Estimates, from a fitted model

Columns: ML-estimated longitudinal sound velocity [km/s]; ML-estimated modulus of rigidity [GPa]; ML-estimated highest phonon frequency ω_max [cm-1]; ML-estimated bulk modulus [GPa]
Ge2CO: 5.0 36.4 1005 53
BeAg3As3Se7: 3.0 14.1 473 35.0
BeTiNi2Sb2 (space group F-43m): 5.3 63 391 116
NbRuAu4: 3.9 55 213 202
Mn3V: 5.5 82 290 126
Ca3Bi2(GeO4)3: 4.8 37.0 826 80
SrFeCuAs2: 4.3 35.1 242 62
TiCrSb: 5.0 55 292 104
Gd0.8Y0.2: 3.1 22.3 125 37.5